The (110) surface of GeW2O8 (C2/c) was studied in ML-r²SCAN, where its E_vac − E_VBM equals 9.37 eV.
The (100) surface of Sr2Sn3S8 (C2/m) was studied in ML-r²SCAN, where its E_vac − E_VBM equals 3.90 eV.
A (20-1)-oriented surface of monoclinic indium gallium aluminum arsenide InGa2Al2As5 (#5) was studied in ML-r2SCAN+rVV10, where its E_vac − E_VBM equals 5.33 eV.
The (010) surface of ZnCd2S3 (Cc) was studied in ML-r²SCAN, where its E_vac − E_VBM equals 6.28 eV.
A (001)-oriented surface of monoclinic lanthanum titanium tantalum nitride LaTiTaN4 (#14) was studied in ML-r²SCAN, where its E_vac − E_VBM equals 4.08 eV.
Within ML-r2SCAN+rVV10, the (102) surface of Na3NbS4 (P-421c) is found to have an E_vac − E_VBM of 5.06 eV.
A (013)-oriented surface of orthorhombic Sr8SiGeO14 (#19) was studied in ML-r2SCAN+U, where its E_vac − E_VBM equals 3.86 eV.
A (010)-oriented surface of sanmartinite (WZnO4) was studied in ML-r2SCAN+U, where its E_vac − E_VBM equals 7.52 eV.
A (010)-oriented surface of orthorhombic rubidium nickel phosphide Rb2NiP2 (#63) was studied in ML-r²SCAN, where its E_vac − E_VBM equals 1.25 eV.
Within ML-r²SCAN, the (010) surface of FrV3O8 (P21/m) is found to have an E_vac − E_VBM of 6.56 eV.
Within ML-r2SCAN+rVV10, a (211)-oriented surface of cubic CaSiO3 (#221) is found to have an E_vac − E_VBM of 6.88 eV.
A (010)-oriented surface of orthorhombic K2SbF5 (#63) was studied in ML-r²SCAN, where its E_vac − E_VBM equals 5.92 eV.
A (001)-oriented surface of orthorhombic scandium molybdenum nitride Sc2MoN4 (#51) was studied in ML-r2SCAN+rVV10, where its E_vac − E_VBM equals 5.78 eV.
Within ML-r2SCAN+rVV10, the (100) surface of Sr2Ca2Ti5O14 (P21/c) is found to have an E_vac − E_VBM of 5.93 eV.
Within ML-r2SCAN+rVV10, a (10-2)-oriented surface of monoclinic PdCs4P2Se8 (#14) is found to have an E_vac − E_VBM of 4.21 eV.
A (100)-oriented surface of orthorhombic barium gallium oxide Ba3Ga2O6 (#36) was studied in ML-r²SCAN, where its E_vac − E_VBM equals 3.90 eV.
Within ML-r2SCAN+rVV10, a (001)-oriented surface of monoclinic HgCu2SiTe2Se2 (#5) is found to have an E_vac − E_VBM of 4.90 eV.
A (201)-oriented surface of monoclinic silver magnesium indium telluride AgMgInTe3 (#8) was studied in ML-r²SCAN, where its E_vac − E_VBM equals 5.48 eV.
Within ML-r2SCAN+rVV10, the (100) surface of Te8O (C2) is found to have an E_vac − E_VBM of 4.97 eV.
A (114)-oriented surface of orthorhombic AuMg2Rb5Br6Cl4 (#71) was studied in ML-r2SCAN+rVV10, where its E_vac − E_VBM equals 5.49 eV.
A (31-2)-oriented surface of monoclinic Ca6PN2Br3 (#12) was studied in ML-r²SCAN, where its E_vac − E_VBM equals 3.79 eV.
A (110)-oriented surface of monoclinic Mn2SnP4O14 (#15) was studied in ML-r2SCAN+U, where its E_vac − E_VBM equals 6.67 eV.
A (01-12)-oriented surface of rhombohedral K2S2BaBi2 (#166) was studied in ML-r2SCAN+rVV10, where its E_vac − E_VBM equals 3.08 eV.
A (010)-oriented surface of orthorhombic lithium samarium sulfide LiSmS2 (#72) was studied in ML-r2SCAN+rVV10 (remark: 4f levels left out), where its E_vac − E_VBM equals 5.71 eV.
A (010)-oriented surface of orthorhombic lutetium gallium oxide LuGaO3 (#62) was studied in ML-r²SCAN, where its E_vac − E_VBM equals 6.47 eV.
Within ML-r²SCAN, the (001) surface of MgSi3P2 (Cccm) is found to have an E_vac − E_VBM of 4.62 eV.
Within ML-r2SCAN+U, a (10-10)-oriented surface of trigonal barium strontium chromium oxide BaSrCr4O8 (#162) is found to have an E_vac − E_VBM of 3.77 eV.
Within ML-LDA, a (101)-oriented surface of monoclinic strontium zinc niobium oxide Sr6ZnNb2O12 (#12) is found to have an E_vac − E_VBM of 4.58 eV.
A (001)-oriented surface of orthorhombic tantalum niobium oxide TaNbO5 (#62) was studied in ML-r²SCAN, where its E_vac − E_VBM equals 8.30 eV.
Within ML-r2SCAN+rVV10, the (101) surface of CH2ClF (P21) is found to have an E_vac − E_VBM of 7.78 eV.
Within ML-r²SCAN, a (10-10)-oriented surface of trigonal sodium strontium vanadium fluoride NaSrVF6 (#163) is found to have an E_vac − E_VBM of 4.27 eV.
Within ML-r²SCAN, a (101)-oriented surface of monoclinic magnesium gallium titanium nitride MgGaTiN3 (#4) is found to have an E_vac − E_VBM of 5.02 eV.